These calculated values have been blurred a little, so none is exact.

The entry for P-62m Pd2Si(0001) on R-3m Bi2Te2Se(0001) (remark: this method failed a lab check: a barrier's change between two metals on one substrate) records the approximate r2SCAN+rVV10 with HSE06 band edges electron barrier as -0.75 eV.
With exchange and correlation described by approximate dielectric-dependent hybrid+SOC, the electron barrier from the first layer into the second for a β-Al0.5In0.25Ga1.25O3/β-Ga2O3 heterostructure on β-Al0.75Ga1.25O3(010) is 0.03 eV.
We consider Ir dissolved in Pd at 400 K, for which the approximate r2SCAN free energy of segregation to grain boundaries is about -0.23 eV.
At the approximate r2SCAN level, the solute-vacancy binding energy (positive if they attract) for Co migration by the vacancy mechanism in Au (Fm-3m, fcc, on Au's site, paired with a vacancy of Au) is 0.0 eV.
Property: binding energy (positive if they attract) (Fermi level at the host's own trapped hole's level); system: Ta on Hf's site next to Zr on Hf's site in HfO2 (Pca21); approximate HSE06 value: about -0.1 eV.
Going by approximate r2SCAN (Ansatz, on VASP's structure), the segregation energy from the bulk for S for Ge in the film (site 6, with 7 Ti and 2 Si as neighbours) at a contact of amorphous Ti0.62(Si,Ge)0.38 on Si0.5Ge0.5, sample 4 should be about -2.98 eV.
The entry for wide sample 6 of the Si0.5Ge0.5/amorphous Ti0.50(Si,Ge)0.50 interface with Ga in place of Si at site 3 of layer 2 (surrounded by 2 Ge and 2 Si) records the approximate r2SCAN (Ansatz, on VASP's structure) segregation energy from the bulk as about -0.1 eV.
Entry for the (V(Al)–N(O)) defect complex in rhombohedral perovskite lanthanum aluminium oxide: approximate PBE0 transition level above valence band (-3/-4) = about 3.21 eV.
Evaluating the binding energy (positive if they attract) (between neutral defects) for B on Si's site next to P on Si's site in zinc-blende SiGe (F-43m, an ordered alloy) (remark: B_Si–P_Si(0) can rearrange into a lower defect; B_Si(-1) can rearrange into a lower defect; P_Si(+1) can rearrange into a lower defect) with approximate HSE06 gives 1.27 eV.
Going by approximate HSE06, the segregation energy (from the interior of Si0.5Ge0.5) for Mg in place of Ge or Si at the interface of Si0.5Ge0.5 on Si(110) (1.19×10¹⁴ per cm²) (remark: another sort of site lies lower; the alloy is an ordered stand-in) should be 0.00 eV.
With the approximate r2SCAN+rVV10 functional, the work of separation for P42/mnm GeO2(100) on P63/mmc MoSe2(0001) works out to 0.04 J/m².
The approximate HSE06 number for the binding energy (positive if they attract) (F_O(-1) + Ti_Hf(-2) + e⁻ → F_O–Ti_Hf(-4)) of F on O's site next to Ti on Hf's site in HfSiO4 (I41/amd) (remark: some electrons of F_O–Ti_Hf(-4) may be the host's own; the host may rearrange around F_O(-1)) is about -0.8 eV.
Note that the approximate r2SCAN+rVV10 with HSE06 band edges hole barrier from the lower sheet into the upper for a PbI2/ZrNBr van der Waals heterostructure (remark: this method failed a lab check: barrier for holes) is -0.3 eV.
With the approximate HSE06 functional, the binding energy (positive if they attract) (between neutral defects) for the (Ga(i)–C(O)) defect complex in beta-gallium sesquioxide (C2/m, No. 12) works out to about 3.3 eV.
